# Learned estimates of DFT results for known or invented materials (not calculations)

Pa7H8RuO20 [P21] by ML-r2SCAN -> static dielectric constant κ 19.0
Nb2PSe2 [P2_1/m] by ML-r2SCAN -> E_f -1.00 eV per atom
GaHfN2 [R-3m], (11-20) surface by ML-r2SCAN -> work function 3.28 eV
bismuth-silicon-phosphorus-selenium glass (31 at.% Bi, 23 at.% Si, 21 at.% P and 25 at.% Se) by ML-r2SCAN (remark: a learned potential made the glass) -> zero-frequency dielectric constant 18.8